Within ML-r2SCAN, tetragonal BiPd12Sn3 [P4/mmm, No. 123] is found to have a K0 of 162 GPa.
Within ML-r²SCAN+U, hexagonal In3O15Rh7 [P63/mcm, No. 193] is found to have an estimated band gap of 0.90 eV.